Surrogate-model predictions

crystal	space group	case	method	remark	result
bixbyite In2O3	Ia-3	P on In's site next to a vacancy of In	ML-hybrid DFT (HSE06)	-	binding energy for P(In)[2+] + Va(In)[1−] -> (P(In)-Va(In))[1+] (positive = bound) 1.93 eV
wurtzite AlN	P63mc	Be on Al's site next to Sn on Al's site	ML-estimated hybrid DFT (HSE06)	shallow levels aren't counted	(1+/0) CTL above the VBM 0.46 eV
hexagonal boron nitride	-	chromium hopping between interstitial positions, q = +1	ML-predicted hybrid DFT (HSE06)	-	migration barrier 0.31 eV
monoclinic HfO2	P21/c	Li on Hf's site next to Mg on Hf's site	ML-predicted hybrid DFT (HSE06)	-	binding energy for neutral defects (positive = bound) 1.12 eV
wurtzite zinc oxide	-	defect pair of a cobalt interstitial defect and a carbon-on-oxygen substitution	surrogate hybrid DFT (HSE06)	-	binding energy for Fermi energy at the conduction band edge (positive = bound) 1.24 eV
rutile titanium dioxide	-	defect pair of a carbon-on-titanium substitution and an aluminum-on-titanium substitution	ML-hybrid DFT (HSE06)	-	binding energy for Al(Ti)[1−] + C(Ti)[0] -> (Al(Ti)-C(Ti))[1−] (positive = bound) 0.26 eV
zinc-blende ZnTe	-	defect pair of a vacant tellurium site and a silicon-on-zinc substitution	estimated hybrid DFT (HSE06)	-	binding energy for Si(Zn)[0] + Va(Te)[0] -> (Si(Zn)-Va(Te))[0] (positive = bound) 0.87 eV
CdTe	F-43m	I migration by the vacancy mechanism, zinc-blende, on Te's site, paired with a vacancy of Te, charge +1	ML-predicted DFT (r2SCAN)	-	migration barrier 1.65 eV
α-gallium nitride	-	defect pair of an yttrium-on-gallium substitution and a fluorine-on-nitrogen substitution	estimated hybrid DFT (HSE06)	-	binding energy for neutral defects (positive = bound) 0.8 eV
β-Ga2O3	C2/m	Al on Ga's site next to interstitial Co	ML-hybrid DFT (HSE06)	-	binding energy for Al(Ga)[0] + Co(i)[2+] -> (Al(Ga)-Co(i))[2+] (positive = bound) -0.04 eV
C-type yttrium oxide	-	defect pair of a chlorine interstitial defect and a phosphorus-on-yttrium substitution	surrogate hybrid DFT (HSE06)	-	binding energy for neutral defects (positive = bound) 1.71 eV
bulk 2H-molybdenum disulfide	-	ruthenium hopping between interstitial positions, q = +4	ML-DFT (r2SCAN)	-	migration barrier 1.43 eV
monoclinic zirconia	#14	defect pair of a lanthanum-on-zirconium substitution and an indium-on-zirconium substitution	ML-estimated hybrid DFT (HSE06)	-	binding energy for Fermi energy at mid-gap (positive = bound) -0.03 eV
zinc-blende ZnSe	#216	defect pair of a gallium-on-zinc substitution and a calcium-on-zinc substitution	ML-estimated hybrid DFT (HSE06)	-	binding energy for neutral defects (positive = bound) 0.12 eV
cuprous oxide	#224	defect pair of a calcium-on-copper substitution and a silver-on-copper substitution	ML-hybrid DFT (HSE06)	-	binding energy for Fermi energy at the conduction band edge (positive = bound) 0.15 eV
rhombohedral perovskite lanthanum aluminate	-	defect pair of a bromine-on-oxygen substitution and a silver-on-lanthanum substitution	estimated hybrid DFT (HSE06)	shallow levels aren't counted	(3+/2+) CTL above the VBM 0.37 eV
α-quartz germanium dioxide	-	defect pair of a phosphorus-on-germanium substitution and a carbon-on-oxygen substitution	estimated hybrid DFT (HSE06)	shallow levels aren't counted	(3+/1+) CTL above the VBM 1.53 eV
carbon	#227	defect pair of a zinc substitutional and a beryllium substitutional	ML-hybrid DFT (HSE06)	-	binding energy for Be(C)[1−] + Zn(C)[1−] -> (Be(C)-Zn(C))[2−] (positive = bound) 2.5 eV
hexagonal La2O3	P-3m1	F on O's site next to interstitial Li	ML-hybrid DFT (HSE06)	shallow levels aren't counted	(2+/0) CTL above the VBM 4.75 eV
diamond cubic silicon	-	defect pair of a chromium interstitial defect and a bismuth substitutional	ML-predicted hybrid DFT (HSE06)	-	binding energy for Bi(Si)[0] + Cr(i)[1+] -> (Bi(Si)-Cr(i))[1+] (positive = bound) 0.26 eV
sinoite (disilicon dinitride oxide)	-	defect pair of a vacant oxygen site and a manganese-on-silicon substitution	ML-predicted hybrid DFT (HSE06)	-	binding energy for neutral defects (positive = bound) 1.6 eV
rhombohedral lithium tantalate	-	germanium hopping between interstitial positions, q = +2	ML-predicted DFT (r2SCAN)	-	migration barrier 1.61 eV
alpha-quartz SiO2	P3221	C on Si's site next to interstitial Li	ML-predicted hybrid DFT (HSE06)	-	binding energy for neutral defects (positive = bound) 1.89 eV
cubic gallium phosphide	-	defect pair of a vanadium interstitial defect and a titanium-on-gallium substitution	ML-hybrid DFT (HSE06)	-	binding energy for Fermi energy at the conduction band edge (positive = bound) 0.74 eV